Estimates, from a fitted model

Columns: ML-estimated elastic constant C44 [GPa]; ML-estimated highest phonon frequency [cm-1]; ML-estimated CTE [10⁻⁶/K]
BaCS₃ = 16 1167 23.8
Sm₂Ti₂Se₇ = 29 277 14.5
La₆CeTi₆IO₂₂ = 56 797 10.6
Sr₇H₁₂Br₂ = 25 1167 20.1
Mg₃Ni₄In₄ = 40 290 16.4
TmNi₂Sn₂ = 41 243 13.3
Nb₀.₁Mo₀.₉ = 100 281 5.7
Mn3Cr2(CeO4)3 = 77 694 8.8